Surrogate-model predictions

Within ML-predicted HSE06, the Cd_Ga–Mnᵢ pair in gallium nitride is found to have a binding energy (positive if they attract) (Cd_Ga(-1) + Mn_i(+2) → Cd_Ga–Mn_i(+1)) of 1.48 eV.
Mn on Si's site next to a vacancy of O in ZrSiO4 (I41/amd) was studied in ML-predicted HSE06 (remark: shallow levels aren't counted), where its transition level above valence band (-1/-2) equals 4.57 eV.
The Fe_La–Hᵢ pair in A-type lanthanum oxide was studied in ML-HSE06 (remark: shallow levels aren't counted), where its transition level above valence band (+3/+2) equals 0.19 eV.
Within ML-HSE06, Sᵢ diffusion in orthorhombic disilicon dinitride oxide (Cmc2₁, No. 36) (q = +2) is found to have a migration barrier of 0.95 eV.
Within ML-HSE06, Ba on Zr's site next to Nb on Zr's site in monoclinic ZrO2 (P21/c) is found to have a binding energy (positive if they attract) (between neutral defects) of 2.58 eV.
The Au_C–Feᵢ pair in 4H-silicon carbide (P6₃mc, No. 186) was studied in surrogate HSE06 (remark: shallow levels aren't counted), where its transition level below conduction band (+1/0) equals 1.87 eV.
Vacancy-assisted diffusion of substitutional Te on O sites in θ-alumina (C2/m, No. 12) (q = +2) was studied in surrogate r2SCAN, where its migration barrier equals 2.95 eV.
The Mo_Hf–Na_Hf pair in hafnium silicate (I4₁/amd, No. 141) was studied in ML-estimated HSE06, where its binding energy (positive if they attract) (Mo_Hf(+2) + Na_Hf(-3) → Mo_Hf–Na_Hf(-1)) equals 2.04 eV.
Within ML-estimated HSE06, Feᵢ diffusion in wurtzite beryllium oxide (P6₃mc, No. 186) (q = +3) is found to have a migration barrier of 1.87 eV.
The Ca_Ce–V_Ce pair in ceria (CeO₂) was studied in ML-HSE06, where its binding energy (positive if they attract) (between neutral defects) equals 1.15 eV.
Within estimated HSE06, the Cu_Hf–N_O pair in hafnium oxide (Pca2₁, No. 29) (remark: shallow levels aren't counted) is found to have a transition level above valence band (+1/0) of 2.06 eV.
Within estimated HSE06, the Mg_Ga–Se_O pair in monoclinic gallium oxide is found to have a binding energy (positive if they attract) (Mg_Ga(+1) + Se_O(+4) → Mg_Ga–Se_O(+5)) of 3.25 eV.
The P_O–Feᵢ pair in low quartz (silica) was studied in ML-HSE06, where its binding energy (positive if they attract) (P_O(0) + Fe_i(+1) → P_O–Fe_i(+1)) equals 1.85 eV.
Sbᵢ diffusion in silicon (q = -1) was studied in ML-r2SCAN, where its migration barrier equals 0.85 eV.
The Mg_Zn–Zr_In pair in IGZO (P2/m, No. 10) (an ordered alloy) was studied in estimated HSE06, where its binding energy (positive if they attract) (Fermi level at the valence band's top) equals 0.06 eV.
Within ML-predicted HSE06, the Nb_Ge–Cᵢ pair in hexagonal germanium dioxide (remark: shallow levels aren't counted) is found to have a transition level above valence band (+3/+1) of 2.39 eV.
Within surrogate HSE06, the In_Zr–La_Hf pair in HZO (Pc, No. 7) (an ordered alloy) (remark: shallow levels aren't counted) is found to have a transition level above valence band (+2/+1) of 0.4 eV.
The C_Zn–Ga_O pair in zinc oxide was studied in ML-estimated HSE06 (remark: shallow levels aren't counted), where its transition level above valence band (+3/+1) equals 0.88 eV.
Within ML-HSE06, the Hf_In–V_P pair in indium phosphide (remark: shallow levels aren't counted) is found to have a transition level above valence band (+2/0) of 0.73 eV.
Within estimated HSE06, the In_C–Sc_C pair in diamond (carbon) (remark: shallow levels aren't counted) is found to have a transition level above valence band (-1/-2) of 5.3 eV.
Within surrogate HSE06, Laᵢ diffusion in cuprite cuprous oxide (Pn3̄m, No. 224) (q = +3) is found to have a migration barrier of 0.97 eV.
The Y_Si–Zr_Si pair in β-silicon nitride was studied in ML-HSE06 (remark: shallow levels aren't counted), where its transition level below conduction band (+1/0) equals 5.46 eV.
Within ML-HSE06, the F_Ge–Sn_Ge pair in germanium is found to have a binding energy (positive if they attract) (F_Ge(0) + Sn_Ge(0) → F_Ge–Sn_Ge(0)) of 0.73 eV.
The Ca_In–Fᵢ pair in bixbyite indium oxide (Ia3̄, No. 206) was studied in ML-HSE06, where its binding energy (positive if they attract) (Ca_In(-1) + F_i(0) → Ca_In–F_i(-1)) equals 0.55 eV.